Compound  Space group  Theory  Estimated band gap E_g [eV]
Mg2Gd2O5  R-3m  ML-HSE06  4.97
SbIn2Te4  P4/nbm  ML-HSE06  1.18
PtSr3NaSe6  R-3c  ML-HSE06  0.00
Ca3P2  R-3c  ML-HSE06  2.15
ZrNa2Te3  C2/m  ML-DD-RSH-CAM with spin-orbit coupling  1.25
Ni2MgO3  Fm-3m  ML-HSE06  4.88
Rb9LaMg4Hg6GeF28  P-3m1  ML-HSE06  1.55
Pb4ThCeO8  Cmc2_1  ML-HSE06  2.77
YGa3Ge3  R-3  ML-HSE06  0.00
Na2In3Te4Pd6Se9  P-3m1  ML-HSE06  0.00
Ta3LiF18  R-3  ML-HSE06  5.08
In2MnCaCl6  R-3  ML-HSE06  4.26
Y2Ba4NaB8O18IBr2  P4_2nm  ML-HSE06  5.24
ordered In0.5Ga0.25Al0.25P  I-4  ML-DD-r²SCANH with spin-orbit coupling  2.28
Pb3Se4  C2/m  ML-HSE06+D3  0.38
ordered Mg0.5Zn0.5P2  P3_121  ML-HSEsol  1.87